A fitted model's guesses for possibly hypothetical materials

With ML-r²SCAN+rVV10 with HSE06 band edges, we obtain for a PbTe(111)/V2O5(001) stack a hole barrier from the film into the substrate of 2.57 eV.